Machine-learning estimates, not calculations

Calculations on one C atom in place of a host Hf atom immediately neighbouring the I-on-O substitution in monoclinic HfO2 with ML-HSE06 yield a binding energy evaluated at mid-gap of 2.67 eV.